Machine-learning estimates, not calculations

formula; method; work per unit area to separate the interface into two free surfaces [J/m²]
HfW₂(100) with a Zr(101̄0) overlayer; surrogate r²SCAN+rVV10; 5